Machine-learning estimates, not calculations

Calculations on the nearest-neighbour pair of one Sc atom in place of a host Si atom and interstitial Cu in 4H-SiC with ML-estimated HSE06 yield a binding energy when E_F lies at the conduction band's bottom of 0.12 eV. Calculations on the nearest-neighbour configuration of a single F interstitial and Cu at a site normally held by Ga in zinc-blende GaAs with surrogate HSE06 yield an association energy for Cu_Ga(-2) + F_i(-1) → Cu_Ga–F_i(-3) of -0.59 eV. With estimated HSE06, we obtain for an interstitial Cr atom and an interstitial H atom on neighbouring sites in monoclinic HfO2 a binding energy associated with Cr_i(+2) + H_i(+1) → Cr_i–H_i(+3) of -0.22 eV. With estimated HSE06, we obtain for Na at a Zn site next to an extra, interstitial Co atom in B4 ZnO a binding energy of the pair in charge state +2 of 1.94 eV. With ML-HSE06, we obtain for the Se_O-Zr_Al pair in alpha-Al2O3 (R-3c) a binding energy at E_F = the conduction band's bottom of 0.86 eV. With ML-HSE06, we obtain for Al on Ga's site next to Hf on Ga's site in wurtzite GaN a binding energy in the neutral charge state of 0.02 eV. With surrogate HSE06, we obtain for C substituting for O paired with the Cl interstitial at nearest-neighbour distance in bixbyite In2O3 a binding energy in the neutral charge state of 0.73 eV. Calculations on Ge on Si's site next to Zr on Si's site in β-Si3N4 with surrogate HSE06 yield a binding energy (positive if they attract) (Ge_Si(0) + Zr_Si(0) → Ge_Si–Zr_Si(0)) of -0.05 eV.